compound & symmetry & case & theory & remark & result \\
\hline
CsLiMnS2 & I-4m2 & (112)-oriented surface & ML-DFT-r2SCAN & - & ionization potential (IP) 3.94 eV \\
V3Al10 & P63/mmc & (0001)-oriented surface & an ML model of the study of adsorption in HSE06+D4 (starting from r2SCAN's structures) & - & ΔE_N* (HSE06+D4) -1.75 eV \\
BiNbO3(O2) & P3m1 & bismuth vacancy (VBi) & ML-r2SCAN with HSE06 band edges & further charges may be stable & (-/0) CTL above the VBM 1.64 eV \\
TeSe2 & R-3m & (0001)-oriented surface, from the bulk band edges & ML-r2SCAN+rVV10 & - & ionization potential (IP) 5.58 eV \\
Sb(0001) on LiF(110) (rock salt structure) & - & - & ML-r2SCAN+rVV10 & this method failed a lab check & work of interfacial separation per unit area 0.23 J/m^2 \\
Al2Hg3Pb3F18 & Imma & - & ML-DFT-r2SCAN & - & electron effective mass m* 1.16 m₀ \\
Ba2Ge2Se5 & Pnma & interstitial H & ML-r2SCAN+rVV10 with HSE06 band edges & further charges may be stable & (0/+) CTL above the VBM 1.26 eV \\
In3AsS3 & R3m & - & ML-DFT-r2SCAN & - & εs 12.6 \\